Machine-learning estimates, not calculations

At the ML-predicted r2SCAN+rVV10 level, P63/mmc Tb(10-10) on P63/mcm Ti5Si3(10-11) shows a work of separation W_sep of 2.91 J/m2.
At the ML-predicted r2SCAN+rVV10 level, the rhombohedral LiCoO₂(101̄4)/tetragonal BaTiO₃(110) interface shows a work of separation W_sep of 1.21 J/m2.
According to ML-predicted r2SCAN+rVV10, P4/mmm TaRu(101) on I4/mmm Ca4As2O(001) (remark: this method failed a lab check: work of separation) has a work of separation W_sep of 1.95 J/m2.
At the ML-predicted r2SCAN+rVV10 level, the cubic Nb₃Ge(100)/TiSi₂(010) [Cmcm] interface shows a work of separation W_sep of 4.01 J/m2.